Crystal  Symmetry  Case  Functional  Remark  Result
Ge11Hf2O30Pb2  C2/m  neutral Pb vacancy (VPb), at the Pb-rich extreme  ML-r²SCAN+U  -  E_form 8.00 eV
junction between In0.875Al0.125As0.5625P0.4375 and Ge, strained to InP (001)  -  -  ML-HSE06+SOC  this method failed a lab check  barrier height for holes going from In0.875Al0.125As0.5625P0.4375 to Ge -0.80 eV
Mo3Nb3S5Se5  R-3m  -  ML-r²SCAN, from the Fermi surface  -  ⟨ωp⟩ 1.51 eV
Al4Os3Pt  Pmmm  (113) face  ML-r2SCAN  -  E_vac − EF 4.97 eV